ML-r²SCAN+rVV10 predicts that Ca$_{2}$MgSrI$_{8}$ (space group P2/m) has a predicted minimum direct band gap of 3.77 eV.